Neither calculated nor measured, every value below is a machine-learned model's estimate of what the named method would find. Some random noise has been added.

With the ML-HSE functional, the pairing energy (neutral defects, positive means attraction) for a vacancy of Si next to Re on Si's site in Si2N2O (Cmc21) works out to 4.7 eV.
If you need the interstitial binding energy (relative to the existing neutral cluster and a distant neutral interstitial, positive if bound) for interstitial Pd attached to the vacancy-dopant cluster Sb3V in α-Ge, ML-HSE gives about 2.20 eV.
We consider a defect pair in 1L MoS2 with one Au atom adsorbed on the sheet next to substitutional Ru on the Mo site, for which the ML-HSE pairing energy (isolated neutral defects minus neutral pair, positive if bound) is 1.0 eV.
The ML-r²SCAN segregation energy (best interface site versus semiconductor bulk, negative values favour pile-up) for Y2In on Si(111) with substitutional Bi at the interface (remark: an idealized interface) is -1.3 eV.
For Ca on Si's site next to interstitial Pt in diamond cubic Si (Fd-3m), we find the ML-HSE binding energy Eb (energy released on pairing) for neutral pair from neutral constituents to be 2.9 eV.
Within the ML-HSE approximation, the pairing energy (neutral pair from neutral constituents, positive if bound) for a vacancy of O next to interstitial S in β-Ga2O3 (C2/m) takes the value 5.8 eV.
The predicted binding energy E_b (neutral defects, positive if bound) for the Co–Ru complex (Co_{Al}–Ruᵢ) in zinc blende aluminium arsenide (F4̄3m, no. 216), using ML-HSE, is about 1.3 eV.
For Bi(0001) deposited over a sheet density of 5.8e14 O atoms per cm² on ThO2(111) (fluorite type) (remark: not checked against measurements), ML-r²SCAN gives the relaxed work of adhesion as about 0.8 J/m².
The table lists the ML-r2SCAN+rVV10 relaxed separation work for Cu(111) deposited over 8.9 atoms/nm² of H on Al2O3(0001) (corundum structure) (remark: this method failed a lab check: a work of adhesion's change between two substrates) as about 0.5 J/m².
This section concerns the complex formed by boron in an interstitial position and cobalt on a lattice site (B_i–Co_Ge) in Ge, whose pair binding energy (neutral pair from neutral constituents, positive means attraction) in ML-HSE is 2.8 eV.
For the segregation energy per atom (most stable interface position minus a position inside the semiconductor) for the C interstitial sitting between the amorphous Sc0.9Si0.1O1.55 film and the Ge(001) surface (remark: an idealized interface; a learned potential made the glass), the ML-r²SCAN value is -1.19 eV.
For a vacancy whose nearest neighbours include one Ga and two Al in Si-I, the total complex binding energy (summed formation energies of the neutral constituents minus that of the neutral cluster) expected from ML-HSE is 4.1 eV.
